Approximate values from a learned model for known or invented materials:

Formula	Space group	Theory	Remark	Result
tetragonal sodium manganese chloride Na3Mn2Cl7	I4/mmm	ML-r2SCAN+U+rVV10 and HSE06	-	static εr 10.5
amorphous Hf–Si–Zr–O (14.3 at.% Hf, 10 at.% Si, 9 at.% Zr and 66.7 at.% O)	-	ML-DFT-r2SCAN	a learned potential made the glass	static relative permittivity 14.0
amorphous C:H (47 at.% C and 53 at.% H, 2.033 g/cc)	-	ML-r2SCAN+rVV10	a learned potential made the glass	tensile modulus 185 GPa
CoIn2 on ZnO(000-1)	-	ML-r2SCAN with HSE06 band edges	this method failed a lab check	Schottky barrier height for electrons 0.34 eV
GaAs0.8125Sb0.1875/In0.25Al0.3125Ga0.4375As on In0.25Ga0.75As(001)	-	ML-HSE06+SOC	this method failed a lab check	valence band discontinuity ΔEv (positive if higher in GaAs0.8125Sb0.1875) 0.37 eV
rhombohedral V-Cr-Mn-Al compound VCr2MnAl	R3m	ML-DFT-HSE06	-	estimated electronic band gap 0.00 eV
Zn0.625Cd0.375Se0.875Te0.125/AlAs on GaAs(001)	-	ML-HSE06+SOC	this method failed a lab check	valence band discontinuity ΔEv (positive if higher in Zn0.625Cd0.375Se0.875Te0.125) -0.06 eV
single-layer WSSe (S side down) supported on Nb2CS2	-	ML-r2SCAN+rVV10	-	ideal work of separation (unrelaxed) 0.34 J/m²
monoclinic potassium tin chloride K3SnCl7	Cm	ML-r2SCAN+rVV10	-	static εr 5.67
rhombohedral CaNi(CO3)2 (10-14)	R-3	ML-r2SCAN+U	-	valence band maximum below the vacuum level 6.35 eV
monoclinic V2O5 (001) on a tetragonal Cu2ZnGeSe4 (101) substrate	-	ML-r2SCAN+rVV10 with HSE06 band edges	-	valence band discontinuity ΔEv (positive if higher in V2O5) -2.09 eV
Hf2Si on AlN(0001)	-	ML-r2SCAN with HSE06 band edges	this method failed a lab check	Schottky barrier height for electrons 2.48 eV